# Output of a DFT surrogate (not calculations)

Compound, Space group, Theory, Formation energy [eV per atom]
rhombohedral Co₂Si₃Te₃, R3̄, ML-HSE06 hybrid DFT, -0.24